Task: estimate the ML-r²SCAN result for Au12GePd2Zn (P4/mmm, #123).
Answer: K0 148 GPa

Task: estimate the ML-r²SCAN result for Dy32Hg7Pd (I4/mmm, #139).
Answer: K0 49.8 GPa

Q: What does ML-r²SCAN give for Pt3Ru4 (R-3m, #166)?
A: The K0 is 299 GPa.

Q: What does ML-r²SCAN give for F2O4Sr2Te (C2/c, #15)?
A: The K0 is 79 GPa.

Q: What does ML-r²SCAN give for HfMo2O8Zr (P2/c, #13)?
A: The K0 is 219 GPa.

Task: estimate the ML-r2SCAN+U result for Sr2ZnTeO6 (I4/m).
Answer: K0 139 GPa

Q: What does ML-r²SCAN give for Al3NiTi12 (P4/mmm, #123)?
A: The K0 is 117 GPa.

Q: What does ML-r²SCAN give for In2Ir5Ru5Ti3Zn5 (F-43m, #216)?
A: The K0 is 225 GPa.